{"formula": "Mg3In4Bi", "sg": "C2/m", "case": "(110) surface", "xc": "ML-r²SCAN", "work function [eV]": 3.89}
{"formula": "crystalline TaAlN₂/Al₂O₃, interfacial oxygen 7 nm⁻²", "xc": "ML-r²SCAN", "remark": "a learned potential made the glass; this method failed a lab check", "effective work function [eV]": 4.74}